Machine-learning estimates, not calculations

Calculations on Y on Ga's site next to interstitial Be in wurtzite GaN with estimated HSE06 yield a charge-conserving binding energy for Y_Ga(0) + Be_i(+2) → Y_Ga–Be_i(+2) of 0.37 eV.
With ML-HSE06, we obtain for the Al_Hf-K_i pair in monoclinic HfO2 (P21/c) a neutral complex dissociation energy of 5.78 eV.
Calculations on a nearest-neighbor pair of a Be_i interstitial and a Ga atom occupying a Si site in diamond cubic Si with surrogate HSE06 yield a pair binding energy at total charge +1 of 1.22 eV.
With estimated HSE06, we obtain for the O_Al substitutional defect next to Li on the Al sublattice in α-Al2O3 a binding energy of the neutral pair of 4.08 eV.